Surrogate-model predictions (not first-principles results):

When an amorphous SiO₂/HfO₂ gate stack with 75% C–25% Ta oxide dipole layer is calculated with ML-r²SCAN (remark: a learned potential made the glass; this method failed a lab check; the HfO2 is largely crystalline), the threshold-voltage change (ΔVTH) is -0.512 V.
We ran ML-r²SCAN on an amorphous SiO₂/HfO₂ gate stack with 50% B–50% Mg oxide dipole layer (remark: a learned potential made the glass; this method failed a lab check; the HfO2 is largely crystalline) and found that its threshold-voltage change (ΔVTH) is -0.281 V.
We ran ML-r²SCAN on an amorphous SiO₂/HfO₂ gate stack with 75% Po–25% In oxide dipole layer (remark: a learned potential made the glass; this method failed a lab check; the HfO2 is largely crystalline) and found that its threshold-voltage change (ΔVTH) is -0.718 V.
We ran ML-r²SCAN on amorphous SiO2/HfO2 with an oxide layer of 75% Eu and 25% Tl (remark: a learned potential made the glass; this method failed a lab check; the HfO2 is largely crystalline) and found that its threshold-voltage change (ΔVTH) is -0.618 V.
When amorphous SiO2/HfO2 with an oxide layer of 50% P and 50% Eu is calculated with ML-r²SCAN (remark: a learned potential made the glass; this method failed a lab check; the HfO2 is largely crystalline), the threshold-voltage change (ΔVTH) is -0.405 V.
We ran ML-r²SCAN on an amorphous SiO₂/HfO₂ gate stack with 50% Mo–50% P oxide dipole layer (remark: a learned potential made the glass; this method failed a lab check; the HfO2 is largely crystalline) and found that its threshold-voltage change (ΔVTH) is -0.358 V.
When an amorphous SiO₂/HfO₂ gate stack with 75% Sc–25% Te oxide dipole layer is calculated with ML-r²SCAN (remark: a learned potential made the glass; this method failed a lab check; the HfO2 is largely crystalline), the threshold-voltage change (ΔVTH) is -0.282 V.
We ran ML-r²SCAN on amorphous SiO2/HfO2 with an oxide layer of 75% Mo and 25% Rb (remark: a learned potential made the glass; this method failed a lab check; the HfO2 is largely crystalline) and found that its threshold-voltage change (ΔVTH) is -0.929 V.
When an amorphous SiO₂/HfO₂ gate stack with 50% Be–50% Sn oxide dipole layer is calculated with ML-r²SCAN (remark: a learned potential made the glass; this method failed a lab check; the HfO2 is largely crystalline), the threshold-voltage change (ΔVTH) is 0.024 V.
When amorphous SiO2/HfO2 with an oxide layer of 75% Sn and 25% Ge is calculated with ML-r²SCAN (remark: a learned potential made the glass; this method failed a lab check; the HfO2 is largely crystalline), the threshold-voltage change (ΔVTH) is -0.036 V.
We ran ML-r²SCAN on amorphous SiO2/HfO2 with an oxide layer of 75% Sm and 25% Nb (remark: a learned potential made the glass; this method failed a lab check; the HfO2 is largely crystalline) and found that its threshold-voltage change (ΔVTH) is -0.357 V.
When an amorphous SiO₂/HfO₂ gate stack with 75% V–25% Tb oxide dipole layer is calculated with ML-r²SCAN (remark: a learned potential made the glass; this method failed a lab check; the HfO2 is largely crystalline), the threshold-voltage change (ΔVTH) is -0.222 V.
We ran ML-r²SCAN on an amorphous SiO₂/HfO₂ gate stack with 50% Cs–50% Sc oxide dipole layer (remark: a learned potential made the glass; this method failed a lab check; the HfO2 is largely crystalline) and found that its threshold-voltage change (ΔVTH) is -1.089 V.
When an amorphous SiO₂/HfO₂ gate stack with 50% Be–50% Sr oxide dipole layer is calculated with ML-r²SCAN (remark: a learned potential made the glass; this method failed a lab check; the HfO2 is largely crystalline), the threshold-voltage change (ΔVTH) is -0.661 V.
When an amorphous SiO₂/HfO₂ gate stack with 75% Ca–25% Ce oxide dipole layer is calculated with ML-r²SCAN (remark: a learned potential made the glass; this method failed a lab check; the HfO2 is largely crystalline), the threshold-voltage change (ΔVTH) is -0.752 V.
We ran ML-r²SCAN on an amorphous SiO₂/HfO₂ gate stack with 75% Ge–25% Eu oxide dipole layer (remark: a learned potential made the glass; this method failed a lab check; the HfO2 is largely crystalline) and found that its threshold-voltage change (ΔVTH) is -0.176 V.
We ran ML-r²SCAN on an amorphous SiO₂/HfO₂ gate stack with 75% Nb–25% Ge oxide dipole layer (remark: a learned potential made the glass; this method failed a lab check; the HfO2 is largely crystalline) and found that its threshold-voltage change (ΔVTH) is -0.188 V.
We ran ML-r²SCAN on an amorphous SiO₂/HfO₂ gate stack with 50% Tb–50% Y oxide dipole layer (remark: a learned potential made the glass; this method failed a lab check; the HfO2 is largely crystalline) and found that its threshold-voltage change (ΔVTH) is -0.406 V.
When an amorphous SiO₂/HfO₂ gate stack with 75% Be–25% Nb oxide dipole layer is calculated with ML-r²SCAN (remark: a learned potential made the glass; this method failed a lab check; the HfO2 is largely crystalline), the threshold-voltage change (ΔVTH) is 0.086 V.
When an amorphous SiO₂/HfO₂ gate stack with 75% La–25% Te oxide dipole layer is calculated with ML-r²SCAN (remark: a learned potential made the glass; this method failed a lab check; the HfO2 is largely crystalline), the threshold-voltage change (ΔVTH) is -0.617 V.
When an amorphous SiO₂/HfO₂ gate stack with 75% Sn–25% Ta oxide dipole layer is calculated with ML-r²SCAN (remark: a learned potential made the glass; this method failed a lab check; the HfO2 is largely crystalline), the threshold-voltage change (ΔVTH) is -0.092 V.
We ran ML-r²SCAN on an amorphous SiO₂/HfO₂ gate stack with 50% Dy–50% Ho oxide dipole layer (remark: a learned potential made the glass; this method failed a lab check; the HfO2 is largely crystalline) and found that its threshold-voltage change (ΔVTH) is -0.361 V.
When amorphous SiO₂/HfO₂ with a dipole layer of Ti oxide (10.9×10¹⁴ cations/cm²) is calculated with ML-r²SCAN (remark: a learned potential made the glass; this method failed a lab check; the HfO2 is largely crystalline), the threshold-voltage change (ΔVTH) is -0.090 V.
We ran ML-r²SCAN on an amorphous SiO₂/HfO₂ gate stack with 75% Dy–25% Pm oxide dipole layer (remark: a learned potential made the glass; this method failed a lab check; the HfO2 is largely crystalline) and found that its threshold-voltage change (ΔVTH) is -0.430 V.